# A fitted model's guesses

Calculations on monoclinic La3Rh2I2 (C2/m) with ML-r2SCAN+rVV10 yield an imaginary part of the interband dielectric function at 0.5 eV of 16.1. With ML-r²SCAN, we obtain for tetragonal La2Rh4GaGe3 (P-4m2) an imaginary part of the interband dielectric function at 0.5 eV of 71. With ML-r²SCAN, we obtain for hexagonal Mg3Zn11 (P-6m2) an imaginary part of the interband dielectric function at 0.5 eV of 135. Calculations on monoclinic ordered Nd3IrSe0.5S1.5 (C2/m) with ML-r2SCAN+rVV10 yield an imaginary part of the interband dielectric function at 0.5 eV of 42.9.